# Output of a DFT surrogate for known or invented materials (not simulated directly)

When potassium tantalum sulfide (KTa₆S₈) (P3̄) is calculated with ML-DFT (r2SCAN), the incompressibility is 112 GPa.

When In₂AlSi₂S₅ (P1) is calculated with ML-DFT (r2SCAN), the incompressibility is 21 GPa.

We ran ML-r²SCAN+U on gadolinium molybdenum oxide (GdMoO₄) (C2/c) and found that its incompressibility is 152 GPa.

When YPtCuSn₂ intermetallic (I4̄m2) is calculated with ML-DFT (r2SCAN), the incompressibility is 103 GPa.

When copper molybdenum oxide (CuMo₂O₄) (P1̄) is calculated with ML-r²SCAN+U, the incompressibility is 123 GPa.

We ran ML-DFT (r2SCAN) on ScZnAl2 (P4/mmm) and found that its incompressibility is 92 GPa.

When ruthenium germanide (RuGe₆₄) (P4̄3m) is calculated with ML-r²SCAN+rVV10, the incompressibility is 73 GPa.

When ordered Ba₀.₅Sr₀.₅Sb (P6̄2m) is calculated with ML-r²SCAN+rVV10, the incompressibility is 33 GPa.

We ran ML-DFT (r2SCAN) on V4AlC2S (P-6m2) and found that its incompressibility is 194 GPa.

When SrCa₃Zn intermetallic (P2₁/m) is calculated with ML-DFT (r2SCAN), the incompressibility is 18 GPa.

When NiCo₃Fe₃Ga₂B (R3̄) is calculated with ML-DFT (r2SCAN), the incompressibility is 179 GPa.

When Mg₇Cu₇H₁₈C₁₉ (P1̄) is calculated with ML-r²SCAN+rVV10, the incompressibility is 59 GPa.

We ran ML-DFT (r2SCAN) on rubidium zinc phosphide (Rb₄ZnP₂) (R3̄m) and found that its incompressibility is 16 GPa.

When SrUO4 (R-3m) is calculated with ML-DFT (r2SCAN), the incompressibility is 156 GPa.

We ran ML-r²SCAN+rVV10 on ordered CaCdTe₁.₅S₀.₅ (C2) and found that its incompressibility is 35 GPa.

When BBi (boron bismuthide) (P1̄) is calculated with ML-DFT (r2SCAN), the incompressibility is 29 GPa.

We ran ML-DFT (PBEsol) on lanthanum magnesium aluminum nitride (La₂MgAlN) (P4/mmm) and found that its incompressibility is 73 GPa.

When scandium titanium mercury nitride (Sc₂Ti₁₀Hg₄N₁₁) (P6̄m2) is calculated with ML-DFT (r2SCAN), the incompressibility is 179 GPa.

We ran ML-DFT (r2SCAN) on bismuth magnesium gallium oxide (BiMgGa₂O₆) (C2/c) and found that its incompressibility is 130 GPa.

When Sr3Ca3MnGa6CuSi4 (Pmn21) is calculated with ML-DFT (r2SCAN), the incompressibility is 55 GPa.

We ran ML-DFT (r2SCAN) on lithium copper telluride (Li₁₅CuTe₈) (F4̄3m) and found that its incompressibility is 28 GPa.

When AgNiAlCl6 (R3) is calculated with ML-DFT (r2SCAN), the incompressibility is 25 GPa.

We ran ML-DFT (r2SCAN) on BaSnSiS4 (P21/m) and found that its incompressibility is 25 GPa.

We ran ML-DFT (r2SCAN) on Ti3Zn4As2 (P-62m) and found that its incompressibility is 120 GPa.